## BeRb2P4O12 in P4/nbm, tetragonal
ML-r2SCAN results
Fröhlich α (holes): 9.4

## YRu2Ga5 in Immm
ML-r2SCAN results
imaginary dielectric function ε2 (interband only) at 5 eV: 10.2

## Dy2B4C in Immm, orthorhombic
ML-r2SCAN results
C66: 161.4 GPa

## Hf2Fe2Rh in Immm
ML-r2SCAN results
crystallographic density Dx: 12.0 g cm⁻³

## Y2Ca3Si4 in P21/c, monoclinic
ML-r2SCAN results
bulk modulus (K): 60 GPa

## PdRb3Br5 in P4/mbm, tetragonal
ML-r²SCAN+rVV10 results
mh (∥ ab): 11.1 m0

## Mg5Ga in Amm2
ML-r2SCAN results
ħω_p,min: 6.17 eV

## HfPt2Zn3 in P4/mmm
ML-r2SCAN results
imaginary dielectric function ε2 (interband only) at 1.5 eV: 24.0

## MgB2(10-10) (P6/mmm)/NaInSe2(10-11) (R-3m) stack
ML-r²SCAN+rVV10 with HSE06 band edges results
remark: this method failed a lab check
EF − Ev at the interface: 1.77 eV

## PdNiF6 in R-3, rhombohedral
ML-r2SCAN results
vibrational free energy at 298 K: 29 meV atom⁻¹

## Cs3In2I5 in C2/m
ML-r2SCAN results
r2SCAN band gap without spin-orbit coupling: 2.60 eV

## Ba6Se2SO3 in P4/m
ML-r²SCAN+rVV10 results
in-plane (ab) electron effective mass: 0.55 m0